These calculated values have been blurred a little, so none is exact.

The short answer is that the approximate HSE energy of partitioning from InP into In0.5Al0.5As for Sn_Al or Sn_In at the In0.5Al0.5As/InP(001) interface (1.43×10¹⁴/cm²) is -0.1 eV.
Modelling Al migration by the interstitial mechanism in GaSb (F-43m, zinc-blende, charge +1) with approximate HSE, one finds that the E_mig for 3D diffusion is 2.00 eV.
This section concerns Sb for Ge in plane 1 (site 3, with 2 Ti and 3 Ge as neighbours) at a contact of amorphous Ti0.50Ge0.50 on Ge, sample 1, whose ΔΦBn in approximate r2SCAN (VASP, relaxed) is -0.20 eV.
Here the E_mig for 3D diffusion for Fe migration by the vacancy mechanism in InP (F-43m, zinc-blende, on In's site, paired with a vacancy of In, charge -3, unpaired electrons: 5) is given by approximate HSE as 1.3 eV.
Checked the approximate r²SCAN energy of the substitutional solute in the first atomic layer on the Ge side, relative to the primary interface site for the GaAs/Ge(001) heterojunction with Sb replacing an interfacial Ge atom (1.55×10¹⁴/cm²) and got about 0.2 eV.
For a bismuth substitutional adjacent to a zinc substitutional in diamond cubic Si, the approximate HSE Eb (Fermi energy at the valence band edge, > 0 is attractive) is 1.05 eV.
The approximate r2SCAN (VASP, relaxed, cells: 2, spin orbit: False) data give the ΔΦBn for the antimony dopant replacing silicon at site 1 of atomic plane 2 (coordinated by 4 Si) at the interface between silicon and amorphous Pt0.50Si0.50, sample 4 as -0.35 eV.
Note on hydrogen at an interstitial site in diamond (C): (0/−) thermodynamic transition level below the conduction band edge with approximate HSE is about 1.5 eV.
The approximate HSE06 with spin–orbit coupling number for the segregation energy relative to the bulk of the Si/amorphous Mo0.33Si0.67 interface (sample 1) with In in place of Si at site 3 of layer 2 (neighboring atoms: 1 Mo and 4 Si) is about -1.98 eV.
Checked the approximate HSE migration energy along at least the [1 0 0] direction for diffusion of the Cl_S-Va_S complex in bulk 2H-WS2 (+1 charge state) (remark: At the highest saddle the closed shell isn't the lowest electronic state) and got 2.81 eV.
For C on O's site next to Ta on Hf's site in HfZrO4 (Pc, an ordered alloy), the metastable (4+/3+) thermodynamic transition level above the valence band edge expected from approximate HSE is about 2.35 eV.
The short answer is that the approximate r²SCAN (+/−) thermodynamic transition level above the valence band edge for F on O's site next to Ga on Al's site in theta-Al2O3 (C2/m) is 4.16 eV.
In the case of diffusion of the Pd_Ag-Va_Ag complex in fcc Ag, the Arrhenius activation energy for diffusion from approximate r²SCAN is about 2.0 eV.
We report the approximate HSE Eb (neutral pair from neutral constituents, > 0 is attractive) for a silicon dopant on a gallium site adjacent to interstitial oxygen in monoclinic Ga2O3 as about 1.29 eV.
We report the approximate r²SCAN Eb (N_C^{0} + C_i^{-} ⇌ (N_C-C_i)^{-}, > 0 is attractive) for N on C's site next to interstitial C in C (Fd-3m) as 5.56 eV.
As for Ba dissolved in Pd at 850 K, the grain boundary segregation free energy with approximate r²SCAN comes out at about -1.1 eV.
The upper-bound migration barrier for 3D percolation for Ca migration by the vacancy mechanism in ZnO (P63mc, wurtzite, on Zn's site, paired with a vacancy of Zn, charge -2), according to approximate r²SCAN, is about 0.9 eV.
